Estimates from a network trained on simulations for possibly hypothetical materials (not first-principles results):

According to ML-r2SCAN, a-Co–Fe–Ta–B (47 at.% Co, 24 at.% Fe, 5 at.% Ta and 24 at.% B) (remark: a learned potential made the glass; the modulus is about 15% above a fully relaxed glass's) has an elastic modulus of 193 GPa. At the ML-r2SCAN level, amorphous Nb27Y73 (remark: a learned potential made the glass; the modulus is about 15% above a fully relaxed glass's) shows an elastic modulus of 42.8 GPa. According to ML-r2SCAN+rVV10, melt-quenched amorphous Zr–Te–Se (38 at.% Zr, 50 at.% Te and 12 at.% Se) (remark: a learned potential made the glass) has an elastic modulus of 40.5 GPa. According to ML-r2SCAN+rVV10, melt-quenched amorphous C:H (8 at.% H, density 3.186 g/cm³) (remark: a learned potential made the glass) has an elastic modulus of 720 GPa. At the ML-r2SCAN+rVV10 level, amorphous Sn40Zn31As29 oxide (remark: a learned potential made the glass) shows an elastic modulus of 95 GPa. According to ML-r2SCAN+rVV10, amorphous La44Hf42Ca14 oxide (remark: a learned potential made the glass) has an elastic modulus of 98 GPa. According to ML-r2SCAN+rVV10, amorphous Sr22Ge25S20Se33 (remark: a learned potential made the glass) has an elastic modulus of 29.3 GPa. At the ML-r2SCAN+rVV10 level, amorphous Hf77Si16Al7 oxide (remark: a learned potential made the glass) shows an elastic modulus of 135 GPa. According to ML-r2SCAN, a-Co–Si–B (80 at.% Co, 6 at.% Si and 14 at.% B) (remark: a learned potential made the glass; the modulus is about 15% above a fully relaxed glass's) has an elastic modulus of 170 GPa. According to ML-r2SCAN+rVV10, melt-quenched amorphous Hf–Se (39 at.% Hf and 61 at.% Se) (remark: a learned potential made the glass) has an elastic modulus of 63 GPa. According to ML-r2SCAN+rVV10, melt-quenched amorphous As–Sb–Te–Se (50 at.% As, 7 at.% Sb, 38 at.% Te and 5 at.% Se) (remark: a learned potential made the glass) has an elastic modulus of 21.3 GPa. At the ML-r2SCAN+rVV10 level, melt-quenched amorphous SiZnOx (Si:Zn = 57:43) (remark: a learned potential made the glass) shows an elastic modulus of 68 GPa. According to ML-r2SCAN+rVV10, melt-quenched amorphous ZnGaInSiOx (Zn:Ga:In:Si = 80:9:7:4) (remark: a learned potential made the glass) has an elastic modulus of 92 GPa. At the ML-r2SCAN+rVV10 level, melt-quenched amorphous TiWOx (Ti:W = 87:13) (remark: a learned potential made the glass) shows an elastic modulus of 103 GPa. At the ML-r2SCAN level, amorphous W67Fe33 (remark: a learned potential made the glass; the modulus is about 15% above a fully relaxed glass's) shows an elastic modulus of 201 GPa. According to ML-r2SCAN+rVV10, melt-quenched amorphous W–As–Te (29 at.% W, 19 at.% As and 52 at.% Te) (remark: a learned potential made the glass) has an elastic modulus of 35.9 GPa.